- CuSi3As2PIr2 (P-3), neutral vacant Cu site (Vac_Cu), Cu-rich: ML-DFT-r2SCAN defect formation energy 1.0 eV
- Al(NO3)2F (Cmcm): ML-DFT-r2SCAN shear modulus 17 GPa
- P-4m2 InGaP2(100) [zincblende (110)] on I4/mmm Rb2CaH4(001): ML-r2SCAN+rVV10 with HSE06 band edges valence offset (film less substrate) 1.6 eV
- tetragonal SnO2(110) on top of orthorhombic GeSe(001): ML-r2SCAN+rVV10 with HSE06 band edges valence offset (film less substrate) -3.0 eV
- KCa2(BO3)Cl2 (R32), vacant B site (Vac_B): ML-DFT-HSE06 (remark: further charges may be stable) transition level above valence band (+1/0) 2.2 eV
- amorphous Mg68Li22Si10 oxide: ML-r2SCAN+rVV10 (remark: a learned potential made the glass) Young's modulus 109 GPa
- Au3Sn5P6 (I-43m), Ba on Au's site: ML-DD-RSH-CAM (remark: further charges may be stable) transition level above valence band (+1/0) 0.5 eV
- glassy P-H (35 at.% H, balance P, 2.136 g/cc): ML-r2SCAN+rVV10 (remark: a learned potential made the glass) Young's modulus 60 GPa